Crystal; Space group; Case; Theory; Remark; Result
I-42d ZnSiAs2(100) on Pm-3m ScF3(110), fit 2; -; -; ML-r²SCAN+rVV10 with HSE06 band edges; -; barrier height for electrons going from ScF3 to ZnSiAs2 -1.01 eV
Ga7S10; R32, rhombohedral; -; ML-r²SCAN+rVV10 shifted to the HSE06 gap; -; refractive index at 589 nm for light polarized along c 2.41
Mo2Mn6Pd; Pmma, orthorhombic; -; ML-r2SCAN; -; C44 76.5 GPa
Ac4O4Se3; Amm2, orthorhombic; temp. 300 K; ML-r2SCAN; -; percentage of lattice thermal conductivity from wave-like tunnelling 3.4
MnScTiO5; P4mm, tetragonal; -; ML-r²SCAN+U; -; bulk modulus −V(∂P/∂V) 171 GPa
Y2Sc2Ge2C; I4/mmm, tetragonal; -; ML-r2SCAN; -; lowest Drude plasma frequency 1.05 eV
Cd2InIr2AuS7; P2_1/c, monoclinic; temp. 300 K; ML-r2SCAN; -; median heat-carrier lifetime 19.8 ps
Th2Se5; Pbcn, orthorhombic; -; ML-r2SCAN; -; binding energy E_pol of a hole polaron 15.6 meV
K3Rb3Ga4As2P2; P4/nmm, tetragonal; -; ML-r2SCAN; -; root-mean-square Fermi velocity 4.85 ×10⁵ m/s
Fr3V4Sn2Br6Cl9; P2_1/c, monoclinic; temp. 300 K; ML-r²SCAN+rVV10; -; lattice contribution to the thermal conductivity 0.40 W m-1 K-1
SnIBr; Pnma; -; ML-r²SCAN+rVV10; -; frequency of the uppermost LO branch as q → 0 175 cm-1
Mg3Pd4; R-3; -; ML-r2SCAN; -; vt 2.12 km s⁻¹
Ni5SbSe2; P4/mmm; -; ML-r²SCAN+rVV10; -; K/μ 1.95
amorphous Al60Ti36Y4 oxide; -; -; ML-r²SCAN+rVV10; a learned potential made the glass; average cation coordination number 5.10
SrAuF5; P2_1/c, monoclinic; -; ML-r²SCAN+U; -; electron density-of-states effective mass 14.3 m₀
ZrO2; P2_1/c, monoclinic; aluminum-for-zirconium substitution (Al_{Zr}), growth conditions giving the lowest defect formation energy; ML-r²SCAN with HSE06 band edges; further charges may be stable; formation energy (charge +1, Fermi level at VBM) 1.89 eV